To the reader: each result here is what a machine-learned model estimates the named functional would give, not a calculation or measurement. Some random noise has been added.

Going by surrogate HSE06, the neutral-state binding energy for the first-neighbour pair formed by a single Zn vacancy and the Fe-on-Zn substitution in InGaZnO4 should be 3.0 eV.
This section concerns a single Fe interstitial next to C substituting for O in Sc2O3 (Ia-3), whose binding energy (cost of moving the two defects far apart, all species neutral) in surrogate HSE06 is 4.67 eV.
Our surrogate HSE06 estimate of the defect binding energy (pair and separate parts all uncharged, positive means bound) for a pair of adjacent defects in 3C-SiC comprising the S interstitial and Ca occupying one Si site is 1.99 eV.
When Ag at a site normally held by Si and substitutional Li on the Si site on neighbouring sites in SiC (F-43m) is treated with surrogate HSE06, the neutral-state binding energy is 0.6 eV.
Surrogate HSE06 pairwise binding energy for zinc-blende GaAs containing P at a site normally held by Ga and H at an interstitial site as nearest neighbours (remark: all defects neutral): 1.4 eV.
Note on the Zn_i defect adjacent to the Co interstitial in 3C-SiC: binding energy (drop in energy from two distant neutral defects to one neutral pair) with surrogate HSE06 is 1.53 eV.
For rutile TiO2 containing a single Sb atom replacing O and Ni substituting for Ti as nearest neighbours, the neutral-state binding energy expected from surrogate HSE06 is 3.4 eV.
The surrogate HSE06 value of the binding energy (drop in energy from two distant neutral defects to one neutral pair) for the nearest-neighbour pair of the Te-on-O substitution and substitutional W on the Hf site in polar orthorhombic HfO2 is 1.3 eV.
Surrogate HSE06 pair dissociation energy (energy needed to split the neutral pair into isolated neutral defects) for a defect pair in GeO2 (P42/mnm) with Cl substituting for O next to Zn at an interstitial site: -0.4 eV.
The surrogate HSE06 prediction for the pair stabilization energy (energy saved by combining two neutral defects into a neutral complex) of one Co atom in place of a host Al atom and interstitial H in adjacent positions in the wurtzite AlN lattice is about 2.5 eV.
The binding energy (neutral pair relative to its separate neutral parts, positive if bound) obtained with surrogate HSE06 for a complex of an extra Pd atom between lattice sites and one Mn atom in place of a host Zr atom at nearest-neighbour separation in ZrO2 (P21/c) is 5.1 eV.
